These calculated values have been blurred a little, so none is exact

## monoclinic HfO2, Cu interstitial and substitutional Sc on the Hf site side by side
approximate HSE06 results
binding energy (positive if they attract) (Fermi level at mid-gap): 0.52 eV

## HfZrO4 [Pc], substitutional Ti on the Hf site and the Ga_Hf substitutional defect side by side, an ordered alloy
approximate HSE06 results
binding energy of the complex formed via Ga_Hf(-1) + Ti_Hf(0) → Ga_Hf–Ti_Hf(-1): 0.2 eV

## α-quartz SiO2, C-on-O substitution directly beside the Sn_Si substitutional defect
approximate HSE06 results
remark: C_O–Sn_Si(+2) may not be converged; the host may rearrange around C_O–Sn_Si(+2)
fixed-charge binding energy (q = +2): 2.79 eV

## 2H-AlN, complex of Ca at an Al site and a Hf atom occupying an Al site
approximate HSE06 results
binding energy for Ca_Al(+1) + Hf_Al(+1) → Ca_Al–Hf_Al(+2): -0.09 eV

## wurtzite GaN, nearest-neighbor pair of interstitial Be and Mn in place of one Ga atom
approximate HSE06 results
energy gain upon Mn_Ga(-1) + Be_i(+2) → Mn_Ga–Be_i(+1): 1.48 eV

## MgO [Fm-3m], B occupying one Mg site next to one B atom in place of a host Mg atom
approximate HSE06 results
binding energy with the Fermi level at the valence band's top: 0.88 eV

## diamond (C), Al replacing a C atom paired with Si on the C site
approximate HSE06 results
energy lowering upon pairing, Al_C(-1) + Si_C(0) + 2 e⁻ → Al_C–Si_C(-3): -3.77 eV

## α-Al2O3, C_O-F_O complex
approximate HSE06 results
binding energy (positive if they attract) (C_O(0) + F_O(+1) → C_O–F_O(+1)): 0.44 eV

## zinc-blende GaAs, interstitial H beside a Ga atom occupying an As site
approximate HSE06 results
binding energy for Ga_As(0) + H_i(+1) → Ga_As–H_i(+1): 0.96 eV

## rutile GeO2 [P42/mnm], one Si atom in place of a host Ge atom in the first coordination shell of Si at a site normally held by Ge
approximate HSE06 results
charge-neutral pair binding energy: 0 eV

## zinc-blende SiGe [F-43m], Sb atom occupying a Si site beside substitutional P on the Ge sublattice, an ordered alloy
approximate HSE06 results
remark: P_Ge–Sb_Si(+2) can rearrange into a lower defect
binding energy at E_F = the valence band's top: -0.8 eV

## β-Ga2O3, nearest-neighbor pair of a Zn atom occupying a Ga site and Ge on the Ga site
approximate HSE06 results
pair binding energy at total charge +2: -0.16 eV

## rhombohedral LaAlO3 [R-3c], O monovacancy directly beside Mg on the Al sublattice
approximate HSE06 results
binding energy with pair and constituents neutral: 4.28 eV

## monoclinic ZrO2, Hf in place of one Zr atom paired with a missing O atom
approximate HSE06 results
energy gain upon Hf_Zr(0) + v_O(0) → Hf_Zr–v_O(0): -0.14 eV

## wurtzite ZnO [P63mc], vacancy on the zinc site beside tin substituting for zinc
approximate HSE06 results
fixed-charge binding energy (q = 0): 2.4 eV

## cubic Y2O3 [Ia-3], H at an interstitial site paired with the H_i defect at nearest-neighbour distance
approximate HSE06 results
pair binding energy at total charge 0: 0.19 eV